Output of a DFT surrogate for possibly hypothetical materials (not simulated directly)

Formula & Space group & System & Functional & Remark & Result \\
\hline
Sr$_{4}$Nd$_{2}$SnSe$_{4}$O$_{4}$ & #187 & - & ML-HSE06 & 4f levels left out & estimated bandgap 2.05 eV \\
LiIrIn$_{2}$ & #225 & - & ML-r²SCAN+rVV10 & - & bulk modulus K 124 GPa \\
Lu on CdSe(000-1) & - & - & ML-r2SCAN & - & energy per unit interface area -2.81 J/m² \\
TiSi on BP(110) & - & - & ML-r2SCAN & - & energy per unit interface area 1.44 J/m² \\
Ca3CoMnO6 & Cc & - & ML-r²SCAN+U & - & estimated bandgap 2.14 eV \\
amorphous Si70Zr23Pd7 oxide & - & - & ML-r²SCAN+rVV10 & a learned potential made the glass & elastic modulus 68 GPa \\
I4/mmm PbF$_{4}$ (001)/I4/mmm Ca$_{4}$P$_{2}$O (001) heterojunction & - & - & ML-r²SCAN+rVV10 with HSE06 band edges & - & valence band offset ΔE$_{v}$ (positive if lower in Ca$_{4}$P$_{2}$O) -3.50 eV \\
Ta3BeNbZnCr4S14 & P-1 & - & ML-r2SCAN & - & high-frequency dielectric constant ε$_{∞}$ (r2SCAN) 12.0 \\
CoSn$_{2}$/Ge (001) Schottky contact & - & - & ML-r2SCAN & - & energy per unit interface area 0.68 J/m² \\
FeBa$_{5}$O(OH)$_{6}$F$_{5}$ & #1 & - & ML-GW (G0W0@HSE06) & - & estimated bandgap 6.04 eV \\
glassy Hf$_{24.3}$Lu$_{10.9}$O$_{64.9}$ & - & - & ML-r²SCAN+rVV10 & a learned potential made the glass & elastic modulus 140 GPa \\
I4$_{1}$/a SrMoO$_{4}$ (001)/P6$_{3}$/mmc MoSe$_{2}$ (0001) heterojunction & - & - & ML-r²SCAN+rVV10 with HSE06 band edges & - & valence band offset ΔE$_{v}$ (positive if lower in MoSe$_{2}$) -2.82 eV \\
InP/MgS heterojunction, pseudomorphic on InP(001) & - & - & ML-HSE06 with spin–orbit coupling & this method failed a lab check & valence band offset ΔE$_{v}$ (positive if lower in MgS) 1.81 eV \\
CuMn$_{3}$F$_{8}$ & #12 & (201) facet, from the bulk band edges & ML-HSE06 & - & E$_{vac}$ − E$_{VBM}$ 7.46 eV \\
glassy germanium-antimony-sulfur (43 at.% Ge, 19 at.% Sb and 38 at.% S) & - & - & ML-r²SCAN with HSE06's shift & a learned potential made the glass; this method failed a lab check & estimated Tauc optical gap 0.58 eV \\
Rb2GdScS4 & P-3m1 & - & ML-r²SCAN+rVV10 & without LO-TO splitting & top zone-centre optical mode 324 cm^-1 \\
RbNb$_{2}$PSe$_{10}$ & #7 & - & ML-r²SCAN+rVV10 & - & formation energy -0.69 eV/atom \\
film of crystalline MoN on a-HfSiO$_{4}$ & - & - & ML-r2SCAN & a learned potential made the glass; this method failed a lab check & effective work function (EWF) 4.38 eV \\
glassy Ca$_{23.7}$Hf$_{13.8}$Ba$_{5.6}$O$_{56.9}$ & - & - & ML-r2SCAN & a learned potential made the glass & static dielectric constant 15.1 \\
glassy La$_{16.3}$Si$_{12.1}$Y$_{8}$Mg$_{1.5}$O$_{62.1}$ & - & - & an ML model of a learned potential & - & mass density 4.93 g cm⁻³ \\
Ni$_{3}$Ta$_{2}$O$_{8}$ & #15 & - & ML-r²SCAN0 & - & static k value 11.7 \\
La$_{2}$GeRbO & #35 & - & ML-r²SCAN+rVV10 & - & elastic shear modulus 16.8 GPa \\
K$_{2}$Se$_{5}$ (dipotassium pentaselenide) & #63 & (010) facet, from the bulk band edges & ML-r²SCAN+rVV10 & - & E$_{vac}$ − E$_{VBM}$ 4.15 eV \\
YBi$_{7}$S$_{12}$ & #11 & - & ML-r2SCAN & - & elastic shear modulus 17.9 GPa \\
ZrCuF6 & R-3 & (01-12) surface, from the bulk band edges & ML-r²SCAN+U & - & E$_{vac}$ − E$_{VBM}$ 8.43 eV \\
ZrGa$_{4}$Ag & #216 & Ag and Ga on each other's sites, charge: 0 & ML-r2SCAN & - & ΔE for site exchange of a nearby atom pair 0.27 eV \\
Ga3Np(BO3)4 & C2 & - & ML-r2SCAN & - & electron effective mass 16.5 m_e \\
Ag$_{2}$InGaS$_{4}$ & #82 & arsenic at the sulfur position & ML-HSE06 & further charges may be stable & ε(0/-1) − E$_{v}$ 1.16 eV \\
Co6Ga5Ge & Cmmm & - & ML-r2SCAN & - & plasma frequency ω$_{p}$ 4.64 eV \\
Tm$_{2}$MoC$_{3}$ & #55 & (041) facet & ML-r2SCAN & - & work function 3.35 eV \\
Zn$_{3}$Ag$_{5}$BF$_{15}$ & #45 & - & ML-r2SCAN & without LO-TO splitting & top zone-centre optical mode 846 cm^-1 \\
AgAu$_{2}$Zn$_{2}$ & #12 & neutral silver vacancy defect, Ag-rich regime & ML-PBEsol & - & E$_{f}$ 0.47 eV \\